# Surrogate-model predictions

## FeCo7Cu2Te2 (P3m1)
ML-r2SCAN results
estimated electronic band gap: 0.0 eV